Surrogate-model predictions for real and hypothetical materials (not simulated directly).

Compound	Symmetry	Theory	Energy of formation [eV per atom]
BDy₂N	C2/c	ML-DFT-r2SCAN	-1.1